| Compound | Space group | System | Method | Remark | Result |
|---|---|---|---|---|---|
| HfNiRuAs2 | No. 129 | (113) surface | ML-r2SCAN | - | adsorption energy of CH3 by r2SCAN 0.13 eV |
| SrPdWO6 | No. 149 | - | ML-r2SCAN | - | electronic permittivity 5.18 |
| ordered Ga1.125Al0.875O3 | No. 187 | - | ML-r2SCAN | - | shear modulus 98 GPa |
| single-layer Bi2Te3 supported on WSi2(110) | - | - | ML-r2SCAN+rVV10 | - | unrelaxed work of separation 1.29 J/m² |
| C4H6CuO5 | No. 4 | - | ML-r2SCAN+rVV10 | - | estimated band gap 1.66 eV |
| SrMg2Bi2(0001)/BiPO4(0001) stack | - | - | ML-r2SCAN+rVV10 with HSE06 band edges | - | valence offset (film less substrate) 3.95 eV |
| Pd2Au3In3 | No. 123 | paired In-on-Au and Au-on-In antisites, charge: 0 | ML-r2SCAN | - | energy to exchange two nearby atoms 0.32 eV |
| DyMg2CrInCo2 | No. 119 | - | ML-r2SCAN | - | bulk modulus 72 GPa |
| Hg0.6875Zn0.1875Cd0.125S0.1875Te0.8125/CdS0.1875Se0.3125Te0.5 on CdTe(001) | - | - | ML-HSE06+SOC | this method failed a lab check | hole barrier from the first layer into the second 0.44 eV |
| TiNi16Ir4Ru3 | No. 111 | - | ML-r2SCAN | - | plasma frequency 3.42 eV |
| Mo3Ga on Ge(110) | - | - | ML-r2SCAN | - | interface energy 1.36 J/m² |
| film of ThTe(110) on Cu2GeSe3(010) | - | - | ML-r2SCAN+rVV10 | this method failed a lab check | work of separation 1.84 J/m² |
| Ti2Mn4SiSb | No. 123 | - | ML-r2SCAN | - | bulk modulus 96 GPa |
| crystalline RuTa/amorphous Al2O3, with 4.5 interfacial O atoms per nm² | - | - | ML-r2SCAN | a learned potential made the glass | unrelaxed work of separation 2.47 J/m² |
| ScInS3 | No. 169 | - | ML-r2SCAN, quasi-harmonic to first order | - | mean linear thermal expansion at 300 K by r2SCAN 8.5 10⁻⁶/K |
| CaZnO2 | No. 11 | - | ML-r2SCAN | without LO-TO splitting | top optical phonon 596 cm-1 |
| TaPd3 on c-BN(110) | - | - | ML-r2SCAN with HSE06 band edges | this method failed a lab check | electron barrier 2.90 eV |
| W2Rh5Pt | No. 38 | - | ML-r2SCAN | - | shear modulus 142 GPa |
| Ge/Si0.21875Ge0.6875Sn0.09375 on MgS(001) | - | - | ML-HSE06+SOC | this method failed a lab check | electron barrier from the first layer into the second -0.07 eV |
| Sm2RuGe | No. 38 | - | ML-r2SCAN | - | shear modulus 26.1 GPa |
| Rb2Am3O6 | No. 47 | (100) surface | ML-r2SCAN | - | surface energy 0.56 J/m2 |
| Ir3Sb/amorphous Al2O3 | - | - | ML-r2SCAN | a learned potential made the glass; this method failed a lab check | effective work function 4.84 eV |
| Cs2Mg2Al3SnHg2Se10 | P-1 | - | ML-r2SCAN | - | hole mass 3.6 m_e |
| CaY2HfSe6 | No. 43 | temperature: 300 | ML-r2SCAN | - | mean lattice thermal conductivity with one isotope of each element at 300 K by the Boltzmann equation in r2SCAN 2.30 W/(m K) |